Machine-learning estimates:

ML-r2SCAN+rVV10 with HSE06 band edges run on I4/mmm MoSi2(001) on Fm-3m GeTe(110) (remark: this method failed a lab check) finished: electron barrier = 0.4 eV
ML-r2SCAN+rVV10 run on C10H16O5 (space group P-1) finished: hole mass = 11 m_e
ML-r2SCAN meta-GGA run on (01-12)-oriented ordered RhAl₀.₂₅In₀.₇₅ surface (space group R3) finished: surface energy = 1.4 J/m²
ML-r2SCAN+rVV10 run on Rb2Ce2SnSe6 (space group C2/m) finished: hole mass = 6 m_e
ML-r2SCAN+rVV10 with HSE06 band edges run on AuIn₂(111)–single-layer ZrSe₂ interface (remark: this method failed a lab check) finished: electron barrier = 0.2 eV
ML-r2SCAN meta-GGA run on gadolinium metaborate (space group Ibam) finished: static dielectric constant = 9
ML-r2SCAN+rVV10 run on Nb₂CS₂–single-layer MoSSe (Se side down) interface finished: unrelaxed work of separation = 0.4 J/m²
ML-r2SCAN meta-GGA run on Mo₀.₁₁P₀.₀₅C₀.₈₄ glass (remark: a learned potential made the glass) finished: formation energy = 0.4 eV/atom
ML-r2SCAN meta-GGA run on (10-2)-oriented GdP₅ surface (space group P2₁/m) finished: surface energy = 0.8 J/m²
ML-DFT (PBEsol) run on ordered Ba₀.₆Sr₀.₂Ca₀.₂GaPd (space group P2₁3) finished: shear modulus = 14 GPa
ML-r2SCAN+rVV10 run on MnZn₂Ga₂P₄ (space group P222₁), 300 K finished: isotopically pure lattice thermal conductivity = 8 W/(m K)
ML-r2SCAN+rVV10 run on (100)-oriented ScIn₃Ti₂S₁₀ surface (space group Pna2₁) finished: ionization energy = 6.3 eV
ML-r2SCAN, without spin-orbit coupling, over all directions run on SrAl₂GeO₆ (space group P2₁/c) finished: electron effective mass = 0.4 electron masses
ML-HSE06 + SOC run on Al0.8125Ga0.1875P/In0.25Ga0.75P on GaP(001) (remark: this method failed a lab check) finished: electron barrier from the first layer into the second = 0.4 eV
ML-DD-RSH-CAM run on copper(I) gallium oxide (space group P31m), antisite copper on the gallium sublattice (remark: further charges may be stable) finished: transition level above valence band (0/-1) = 1.0 eV
ML-HSE06 hybrid DFT run on Li₆Mg₃Nb₂Co₂Pb₅ (space group Pbam) finished: predicted band gap = 0.0 eV